Machine-learning estimates, not calculations

Calculations on rock-salt ThP(100)/tetragonal SnO<sub>2</sub>(110) with ML-predicted r2SCAN+rVV10 (remark: this method failed a lab check: work of separation) yield a work of separation (WoS) of 2.07 J m⁻².